Learned estimates of DFT results (not calculations).

[ML-r2SCAN+rVV10] AgMg(110) in contact with wurtzite-structured ZnO(11−20) (remark: this method failed a lab check): adhesion work (no more than twice the surface energy of the metal) = 1.6 J/m^2
[ML-r2SCAN+rVV10] Ga(010) in contact with rock salt-structured TaC(001) (remark: this method failed a lab check): adhesion work (no more than twice the surface energy of the metal) = 1.7 J/m^2
[ML-r2SCAN+rVV10] Pb(111) in contact with cubic perovskite-structured SrMoO3(110) (remark: this method failed a lab check): adhesion work (no more than twice the surface energy of the metal) = 0.8 J/m^2
[ML-r2SCAN+rVV10] Ir(001) on NbN(110) (rock salt structure) (remark: this method failed a lab check): adhesion work (no more than twice the surface energy of the metal) = 4.7 J/m^2
[ML-r2SCAN+rVV10] CuZn(110) in contact with C-terminated ζ-Fe2N-structured W2C(110) (remark: this method failed a lab check): adhesion work (no more than twice the surface energy of the metal) = 2.5 J/m^2
[ML-r2SCAN+rVV10] Nb(110) in contact with rhombohedral oxyfluoride-structured YOF(0001) (remark: this method failed a lab check): adhesion work (no more than twice the surface energy of the metal) = 0.6 J/m^2
[ML-r2SCAN+rVV10] Re(0001) on La2O3(0001) (A-type sesquioxide structure) (remark: this method failed a lab check): adhesion work (no more than twice the surface energy of the metal) = 1.3 J/m^2
[ML-r2SCAN+rVV10] Ag(001) in contact with rutile-structured RuO2(100) (remark: this method failed a lab check): adhesion work (no more than twice the surface energy of the metal) = 1.3 J/m^2